About these data: all values are estimated by a machine-learned model of the named method and are neither calculated nor measured. Some random noise has been added.

The predicted pair binding energy (energy of the isolated neutral defects minus that of the neutral pair) for Se on a host lattice site and Zn occupying one Ge site side by side in germanium, using ML-predicted HSE06, is about 2.1 eV.
In the ML-predicted HSE06 description of the centre in zinc-blende ZnSe resulting from the capture of the Hf interstitial by the Zn vacancy, the pair dissociation energy (energy needed to split the neutral pair into isolated neutral defects) is about 5.3 eV.
According to ML-predicted r2SCAN+rVV10, the impurity-modified work of separation for the Cu(001)/TiC(110) (rock salt structure) boundary decorated with C impurities at 6.3e14 cm⁻² (remark: this method has passed no lab check, and failed one on pairs that react) equals about 2.0 J/m².
The entry for Be on a host lattice site at the Ge(111) face beneath a layer of TaSi2 (remark: an idealized interface) records the ML-predicted r2SCAN minimum segregation energy (interface minus semiconductor interior, at the most favourable site) as about -0.1 eV.
Here the interstitial trapping energy (energy before capture minus energy after, neutral charge states throughout) for interstitial Na bound to a dopant-vacancy complex of composition Zn4V in Ge is given by ML-predicted HSE06 as 2.0 eV.
For the Nb_Ge substitutional defect with Re on a host lattice site as its nearest neighbour in germanium (remark: all defects neutral), the defect-pair binding energy at the ML-predicted HSE06 level of theory is 2.2 eV.
Note that the ML-predicted HSE06 pair stabilization energy (energy saved by combining two neutral defects into a neutral complex) for Sr at a site normally held by Ge as a nearest neighbour of vanadium occupying one Ge site in SiGe (F-43m) is about 1.65 eV.
Question: For one Ga atom in place of a host Ca atom paired with Ru at an interstitial site at nearest-neighbour distance in CaF2 (Fm-3m), what is the binding energy (neutral pair relative to its separate neutral parts, positive if bound) in ML-predicted HSE06? Answer: 2.7 eV.
The table lists the ML-predicted HSE06 association energy (energy released on pairing, with all species neutral) for the Na interstitial immediately neighbouring a single vanadium interstitial in Si (Fd-3m) as 1.21 eV.
Modelling P on the In sublattice paired with substitutional As on the O site at nearest-neighbour distance in In2O3 with ML-predicted HSE06, one finds that the neutral-state binding energy is 1.71 eV.
In ML-predicted HSE06, the defect-pair binding energy associated with the nearest-neighbour pair of the H-on-As substitution and the Ni_Al substitutional defect in zinc-blende AlAs (remark: all defects neutral) is 1.17 eV.
Here the pair binding energy for the 1NN complex of As substituting for O with an interstitial N atom in polar orthorhombic HfO2 (remark: all defects neutral) is given by ML-predicted HSE06 as about 2.8 eV.
Evaluating the interfacial work of separation (both surfaces relaxed, impurity retained by the one that binds it more strongly) for an interface holding C at a coverage of 1/3 ML between Cu(001) and pseudobrookite-type Ta3N5(110) (remark: not checked against measurements) with ML-predicted r2SCAN gives about 0.99 J/m2.
The entry for a layer of Ta(110) on a substrate of MoSi-ended Mo3Si(001) (A15 structure) with Cl at an areal density of 9.5 nm^-2 sandwiched between them (remark: not checked against measurements) records the ML-predicted r2SCAN work of adhesion (energy per area to part the interface into relaxed surfaces, leaving the impurity where the energy is lower) as about 0.0 J/m2.
The pair stabilization energy (energy saved by combining two neutral defects into a neutral complex) obtained with ML-predicted HSE06 for a complex of a vacant In site and substitutional Sr on the In site at nearest-neighbour separation in InGaAs2 (P-4m2) is about 1.56 eV.
Question: For Mg at a site normally held by Si at an interface site in the Cu (fcc)/Si(001) stack (remark: an idealized interface), what is the segregation energy per atom (most stable interface position minus a position inside the semiconductor) in ML-predicted r2SCAN? Answer: -2.5 eV.
